Fe₃NiPS₂O₁₃ (space group P1̄)
functional: ML-r2SCAN+U
electron effective mass: 24 m_e